Estimates, from a fitted model

# ML-estimated Debye temperature θ_D [K]; ML-estimated Youngs modulus [gigapascals]
PrRhSi₃, 380 161
C₅Co₂GaGd₂W₂, 400 229
HoGa7.7Cu4.3, 350 141
Ba₂CoEu₂Mo₂O₂, 190 61
EuIrSn [I4₁md, no. 109], 200 102
Rb2Li2Ca2Zn5As6, 280 71
Al₂LaV₂, 330 115
GeRe₃, 290 279
ZrSb0.7Sc0.7S0.5, 310 147
V₂Zn, 440 174
Cd₂HNaO₇Se₂, 280 54
Zn9.9813Co2.66Te0.3087, 340 141
BaFeSb₂Tm, 200 69
BiNdOSSe, 220 80
Ti₃V₇Zr₈, 210 64
Sb2Pd2Mg, 210 70
Nb₀.₈₆Mo₀.₁₄B₂, 840 537
Rb₀.₁Cs₀.₉O₁.₈₇, 140 16.7
BaLaNNi, 210 61
C₂Ga₂Tm, 460 237
SrSiBi2 [Pnma], 160 44.1
Ge₆W₆Y, 420 298
Be₃Ga₂Ge₆O₁₈ [P6/mcc, no. 192], 550 162
Sr₂CuTe₀.₃₇Mo₀.₆₃O₆, 400 143
PdRhSb, 250 127
FeH₆K₃, 320 34.6
C₂Ir₃Yb [P6/mmm, no. 191], 280 232
Ni₀.₀₄₇Cu₀.₀₀₃PtTe₃, 200 76
B₂Cr₂Si, 850 419
MgNb2O3(AsO4)2, 470 131
HgNi3N, 270 157
Fe₂OPbSe₂, 210 62